Machine-learned estimates follow: all values approximate what the named method would give, and none is a calculation or measurement. Some random noise has been added.

The ML-predicted HSE06 number for the binding energy of an interstitial Ru atom and an interstitial N atom on neighbouring sites in SiGe, ordered as zinc blende (the real alloy is random) (remark: all defects neutral) is 1.54 eV.
When a single Ru interstitial attached to the Ga3V complex in Ge is treated with ML-predicted HSE06, the sequential binding energy (energy with which the preformed neutral cluster holds one further neutral interstitial) is about 3.30 eV.
The ML-predicted HSE06 data give the binding energy of the added interstitial for a single Co interstitial trapped by a vacancy whose nearest neighbours include one Be in silicon (remark: all defects neutral) as 3.4 eV.
ML-predicted HSE06 predicts the cumulative binding energy for a complex of one vacancy and one Zn and one S on adjoining lattice sites in Si (remark: all defects neutral) to be 4.5 eV.
Based on ML-predicted HSE06, the pair binding energy for Ni substituting for Ge and a single F interstitial in adjacent positions in the SiGe lattice (remark: all defects neutral) is estimated at 0.8 eV.
